Predictions of a model fitted to DFT.

With ML-r2SCAN, we obtain for Sc in Cu at 550 K a free energy of segregation to grain boundaries of -0.8 eV.
Calculations on Pd alloyed with Mo (T = 600 K) with ML-r2SCAN yield a free energy of segregation to grain boundaries of -0.2 eV.
With ML-r2SCAN, we obtain for Pd dissolved in Co (hcp) at 700 K a free energy of segregation to grain boundaries of -0.3 eV.
With ML-r2SCAN, we obtain for Al alloyed with Cd (T = 750 K) a free energy of segregation to grain boundaries of -0.4 eV.
With ML-r2SCAN, we obtain for Al alloyed with Pd (T = 900 K) a free energy of segregation to grain boundaries of -0.4 eV.
Calculations on Sn in Ag at 900 K with ML-r2SCAN yield a free energy of segregation to grain boundaries of -0.1 eV.
With ML-r2SCAN, we obtain for Ni alloyed with Mn (T = 550 K) a free energy of segregation to grain boundaries of -0.2 eV.
Calculations on Ni alloyed with Ru (T = 400 K) with ML-r2SCAN yield a free energy of segregation to grain boundaries of -0.2 eV.
Calculations on Mo in Al at 800 K with ML-r2SCAN yield a free energy of segregation to grain boundaries of -0.3 eV.
With ML-r2SCAN, we obtain for Re in Cu at 450 K a free energy of segregation to grain boundaries of -0.3 eV.
Calculations on Pt alloyed with La (T = 800 K) with ML-r2SCAN yield a free energy of segregation to grain boundaries of -1.4 eV.
With ML-r2SCAN, we obtain for Ru alloyed with Ca (T = 700 K) a free energy of segregation to grain boundaries of -1.1 eV.